ML estimates:

Compound & Theory & Remark & Schottky barrier Φ$_{n}$ [eV] \\
\hline
Ta(110) on Ba$_{5}$Ta$_{4}$O$_{15}$(0001) & ML-r2SCAN+rVV10 with HSE06 band edges & this method failed a lab check & 0.34 \\